# Surrogate-model predictions for possibly hypothetical materials (not calculations)

* crystalline IrRu gate on amorphous ZrO2, with 2 interfacial O atoms per nm²: ML-r2SCAN (remark: a learned potential made the glass; this method failed a lab check) EWF 4.98 eV
* C6H12N2O6P2Zn2 (P21/c, no. 14): ML-r²SCAN+rVV10 predicted energy gap 5.35 eV
* amorphous silicon lanthanum oxide (La/(Si+La) = 0.41): ML-r2SCAN (remark: a learned potential made the glass) zero-frequency dielectric constant 11.9
* K2Na4Pu3Se9 (P-421m, no. 113), interstitial plutonium diffusion, ion charge: 3, path: the easiest: ML-r²SCAN+rVV10 on a learned potential's paths migration energy ΔE_m 1.12 eV
* europium trihydride(110) (Cmcm, no. 63): ML-r²SCAN+rVV10 vacuum work function 3.89 eV
* AsBi3Se6 (P21/m, no. 11): ML-r²SCAN+rVV10 static dielectric constant κ 60.3
* Cs2Ag2BiTe2 (R-3): ML-HSE06 with spin-orbit coupling where it matters, averaged at 300 K, over all directions direction-averaged hole mass from HSE06 1.02 mₑ
* Ra3Ge2PtPb3O12 (P21), neutral O vacancy, O-rich: ML-HSE06 defect formation enthalpy ΔH_f 2.81 eV